Estimates for ideal, clean interfaces

Calculations on Fm-3m PaAs(100) on I-4 ZnIn2Se4(100) with estimated r2SCAN+rVV10 (remark: this method failed a lab check: work of separation) yield a separation work of 0.99 J m-2. With estimated r2SCAN+rVV10, we obtain for the orthorhombic zirconium pentatelluride (010)/orthorhombic Sr2PdO3(001) interface (remark: this method failed a lab check: work of separation) a separation work of 0.37 J m-2. With estimated r2SCAN+rVV10, we obtain for Pm-3n V3Ge(100) on P41212 Ti5Si4(001) a separation work of 4.99 J m-2. Calculations on the face-centered cubic platinum(111)/rhombohedral thallium bismuth sulfide (10-14) interface with estimated r2SCAN+rVV10 (remark: this method failed a lab check: work of separation) yield a separation work of 1.87 J m-2. With estimated r2SCAN+rVV10, we obtain for Fd-3m YRh2(100) on P21/m HfSe3(101) (remark: this method failed a lab check: work of separation) a separation work of 2.81 J m-2. With estimated r2SCAN+rVV10, we obtain for the hexagonal niobium diboride (0001)/6H silicon carbide (0001)A interface (remark: this method failed a lab check: work of separation) a separation work of 5.16 J m-2. With estimated r2SCAN+rVV10, we obtain for the B1 terbium monotelluride (100)/body-centered cubic tungsten(110) interface a separation work of 2.13 J m-2. With estimated r2SCAN+rVV10, we obtain for Im-3m Na(110) on P42/mnm TaO2(100) a separation work of 0.96 J m-2. With estimated r2SCAN+rVV10, we obtain for the hexagonal silicon nitride (0001)/rhombohedral cadmium chloride (0001) interface a separation work of 0.33 J m-2. With estimated r2SCAN+rVV10, we obtain for the orthorhombic chromium monoboride (021)/hexagonal vanadium diboride (10-11) interface a separation work of 5.3 J m-2. With estimated r2SCAN+rVV10, we obtain for the α-V3S(110)/cubic lead selenide (100) interface (remark: this method failed a lab check: work of separation) a separation work of 1.45 J m-2. With estimated r2SCAN+rVV10, we obtain for CuPd(110) on ReO3(110) (rhenium trioxide structure) (remark: this method has passed no lab check, and failed one on pairs that react) an ideal work of separation (W_sep) of 0.91 J m-2. With estimated r2SCAN+rVV10, we obtain for the tetragonal barium orthoplumbate (001)/orthorhombic strontium pyrotantalate (010) interface a separation work of 0.78 J m-2. With estimated r2SCAN+rVV10, we obtain for the cubic aluminum phosphide (110)/trigonal selenium(10-10) interface a separation work of 0.58 J m-2. Calculations on the orthorhombic Cu3Sn(001)/fcc copper(100) interface with estimated r2SCAN+rVV10 yield a separation work of 2.52 J m-2. Calculations on the orthorhombic IrGe(011)/WC-type zirconium monotelluride (10-10) interface with estimated r2SCAN+rVV10 yield a separation work of 0.77 J m-2. With estimated r2SCAN+rVV10, we obtain for P6/mmm MgB2(10-11) on Fm-3m Li2Te(111) (remark: this method failed a lab check: work of separation) a separation work of 0.56 J m-2. With estimated r2SCAN+rVV10, we obtain for the rhombohedral calcium cyanamide (01-12)/cubic lead sulfide (110) interface a separation work of 0.44 J m-2. Calculations on the monoclinic SrBiO3(10-1)/monoclinic bismuth diselenide (100) interface with estimated r2SCAN+rVV10 yield a separation work of 0.98 J m-2. Calculations on the tetragonal BaCu2O2(100)/tetragonal yttrium phosphate (110) interface with estimated r2SCAN+rVV10 yield a separation work of 0.85 J m-2. With estimated r2SCAN+rVV10, we obtain for the orthorhombic Pd3Te2(110)/tetragonal titanium aluminide (110) interface a separation work of 3.14 J m-2. Calculations on Fm-3m ScS(100) on Pnma BiCuS2(001) with estimated r2SCAN+rVV10 (remark: this method failed a lab check: work of separation) yield a separation work of 1.11 J m-2. With estimated r2SCAN+rVV10, we obtain for the orthorhombic Nb2B3(010)/wurtzite-stannite Cu2HgSiS4(110) interface (remark: this method failed a lab check: work of separation) a separation work of 2.24 J m-2. With estimated r2SCAN+rVV10, we obtain for the face-centered cubic platinum(100)/orthorhombic iridium monosilicide (101) interface a separation work of 4.37 J m-2.